Estimated by a model fitted to DFT

c-Si, substitutional Na on the Si site in the first coordination shell of a single S atom replacing Si by surrogate HSE06 (remark: shallow levels aren't counted) -> transition level for +1/0 relative to the VBM 0.74 eV
α-Al2O3 (R-3c), calcium replacing an aluminum atom paired with substitutional fluorine on the oxygen sublattice by estimated HSE06 (remark: shallow levels aren't counted) -> thermodynamic 0/-2 level above the valence band 7.73 eV
m-HfO2, Be at a Hf site next to the Hf vacancy by ML-estimated HSE06 (remark: shallow levels aren't counted) -> -4/-5 ionization level above the VBM 2.81 eV
HfZrO4 (Pc), C substituting for O adjacent to Cu occupying one Zr site, an ordered alloy by estimated HSE06 (remark: shallow levels aren't counted) -> +3/+2 level relative to the VBM 2.47 eV
4H-SiC (P63mc), single Ba atom replacing Si as a nearest neighbour of substitutional Pd on the C site by ML-predicted HSE06 (remark: shallow levels aren't counted) -> thermodynamic 0/-1 level above the valence band 2.06 eV
α-quartz SiO2, F at an interstitial site with an extra Li atom between lattice sites as its nearest neighbour by ML-HSE06 (remark: shallow levels aren't counted) -> ε(+1/0) above the valence band maximum 0.77 eV
diamond, S on C's site next to interstitial Cr by ML-estimated HSE06 (remark: shallow levels aren't counted) -> energy of the +3/+2 transition above the valence band top 0.39 eV
InGaZnO4 (P2/m), B on the Ga sublattice with substitutional W on the In site as its nearest neighbour, an ordered alloy by surrogate HSE06 (remark: shallow levels aren't counted) -> transition level above valence band (+2/+1) 2.7 eV
cubic Sc2O3, calcium on the scandium site paired with a vacancy on the scandium site by estimated HSE06 (remark: shallow levels aren't counted) -> -2/-4 charge-state transition energy above the VBM 2.15 eV
wurtzite GaN, complex of Hf in place of one Ga atom and Mn in place of one Ga atom by surrogate HSE06 (remark: shallow levels aren't counted) -> transition level above valence band (+2/+1) 0.41 eV
anatase TiO2 (I41/amd), Nb_Ti-Sr_Ti complex by surrogate HSE06 (remark: shallow levels aren't counted) -> thermodynamic charge transition level (+1/-1) from the valence band 1.29 eV
molybdenite (MoS2) (P63/mmc), S on Mo's site next to interstitial O by ML-predicted HSE06 (remark: shallow levels aren't counted) -> 0/-1 ionization level above the VBM 0.91 eV
bixbyite In2O3, single Be atom replacing In immediately neighbouring Ag at a site normally held by In by ML-estimated HSE06 (remark: shallow levels aren't counted) -> ε(-1/-2) above the valence band maximum 1.88 eV
hexagonal La2O3, Fe on the La sublattice with one Y atom in place of a host La atom as its nearest neighbour by surrogate HSE06 (remark: shallow levels aren't counted) -> transition level above valence band (-1/-3) 4.71 eV